Estimates for ideal, clean interfaces

[ML-r2SCAN+rVV10] P63/mmc Hf(10-10) on Fm-3m RbF(100) (remark: this method failed a lab check: work of separation): separation work = 0.97 J m⁻²
[ML-r2SCAN+rVV10] ScSi (111) [Cmcm] grown on CoPt (001) [P4/mmm]: separation work = 4.38 J m⁻²
[ML-r2SCAN+rVV10] FePt (001) [P4/mmm] grown on Ca2Ta2O7 (100) [Fd-3m] (remark: this method failed a lab check: work of separation): separation work = 1.13 J m⁻²
[ML-r2SCAN+rVV10] Fm-3m TiN(100) on Fm-3m SrSe(100) (remark: this method failed a lab check: work of separation): separation work = 0.54 J m⁻²
[ML-r2SCAN+rVV10] IrSi (101) [Pnma] grown on Os (10-11) [P6_3/mmc]: separation work = 5.04 J m⁻²
[ML-r2SCAN+rVV10] NbC (110) (rock salt type) covered by Tl (0001) (remark: this method has passed no lab check, and failed one on pairs that react): ideal work of separation (W_sep) = 1.81 J m⁻²
[ML-r2SCAN+rVV10] P4/mmm TiAl(101) on P4/nmm LaSF(001) (remark: this method failed a lab check: work of separation): separation work = 1.38 J m⁻²
[ML-r2SCAN+rVV10] Sr2Ru3O10 (10-1) [C2/m] grown on GeSe (001) [Pnma] (remark: this method failed a lab check: work of separation): separation work = 1.05 J m⁻²